Properties predicted by machine learning for materials that may not exist:

[ML-HSE06] triclinic InYS₂ (space group P1, No. 1): estimated bandgap energy = 0.97 eV
[ML-HSE06] tetragonal NiVLaP₂ (space group I4̄m2, No. 119): estimated bandgap energy = 0.00 eV
[ML-HSE06] tetragonal Ti₆Zr₂SeS₃O₁₂ (space group P4/nmm, No. 129): estimated bandgap energy = 0.96 eV
[ML-DD-r2SCANH] monoclinic NSBrF₄ (space group P2₁, No. 4): estimated bandgap energy = 6.69 eV
[ML-DD-r2SCANH with spin-orbit coupling] orthorhombic GaPbF₇ (space group Imma, No. 74): estimated bandgap energy = 7.32 eV
[ML-HSE06] monoclinic SnO₂Se₂Cl₈ (space group C2/c, No. 15): estimated bandgap energy = 3.97 eV
[ML-HSE06] triclinic Bi₂GdO₄I (space group P1, No. 1): estimated bandgap energy = 2.44 eV
[ML-HSE06] orthorhombic SnSF₂ (space group Amm2, No. 38): estimated bandgap energy = 2.00 eV
[ML-DD-r2SCANH] rhombohedral CuGdO₂ (space group R3̄m, No. 166): estimated bandgap energy = 4.39 eV
[an ML model of an optimally tuned hybrid with spin-orbit coupling] orthorhombic ScAuGeS₃ (space group Cmcm, No. 63): estimated bandgap energy = 1.17 eV
[ML-HSE06] tetragonal BeLi₂SiS₄ (space group I4̄, No. 82): estimated bandgap energy = 4.23 eV
[ML-HSE06] monoclinic Sn₁₁HgBa₄O₁₆ (space group Pm, No. 6): estimated bandgap energy = 1.70 eV
[ML-HSE06] C9H11N3O3S2 (space group P-1): estimated bandgap energy = 3.57 eV
[ML-HSE06] rhombohedral HfY₂CaSe₆ (space group R3̄m, No. 166): estimated bandgap energy = 1.89 eV
[ML-evGW0] NbOBr2Cl (space group P-421m): estimated bandgap energy = 4.30 eV
[ML-HSE06] orthorhombic SrAlO₄B (space group Pccn, No. 56): estimated bandgap energy = 6.24 eV
[ML-HSE06] CsZnScS3 (space group Cmcm): estimated bandgap energy = 3.19 eV
[ML-HSE06] CuGa2(SeO3)4 (space group P21/c): estimated bandgap energy = 4.04 eV
[ML-DD-r2SCANH with spin-orbit coupling] monoclinic Nb₂Cd₂O₇ (space group C2/c, No. 15): estimated bandgap energy = 5.71 eV
[ML-HSE06] orthorhombic La₂Sr₂O₅ (space group Cmcm, No. 63): estimated bandgap energy = 4.54 eV
[ML-HSE06] tetragonal Ga₄Pd₁₅Zr (space group P4/mmm, No. 123): estimated bandgap energy = 0.00 eV
[ML-HSE06] triclinic TlTiRb₁₁I₂Cl₁₄ (space group P1̄, No. 2): estimated bandgap energy = 2.69 eV
[ML-DD-RSH-CAM with spin-orbit coupling] orthorhombic ordered Cs₀.₇₅Li₀.₂₅Sn (space group Cmcm, No. 63): estimated bandgap energy = 1.38 eV
[ML-HSE06] rhombohedral NpYN₃ (space group R3̄c, No. 167): estimated bandgap energy = 2.14 eV
[ML-HSE06] InCrAl2Te6 (space group P1): estimated bandgap energy = 0.86 eV
[ML-GW (G0W0@r2SCAN)] rhombohedral NbLiO₃ (space group R3c, No. 161): estimated bandgap energy = 5.40 eV
[ML-HSE06] MnZn5In2Pb3Se2S10 (space group P1): estimated bandgap energy = 2.47 eV
[ML-HSE06] triclinic Na₄ZnP₆O₁₈·6H₂O (space group P1̄, No. 2): estimated bandgap energy = 7.09 eV
[ML-DD-RSH-CAM with spin-orbit coupling] rhombohedral BiY₃Li₄S₈ (space group R3̄m, No. 166): estimated bandgap energy = 3.01 eV
[ML-HSE06] monoclinic Sc₄SbTeSe₂ (space group P2/m, No. 10): estimated bandgap energy = 0.00 eV
[ML-evGW0] orthorhombic RbNpO₅C (space group Pmn2₁, No. 31): estimated bandgap energy = 5.01 eV
[ML-HSE06] monoclinic WTl₂O₄ (space group C2/m, No. 12): estimated bandgap energy = 3.99 eV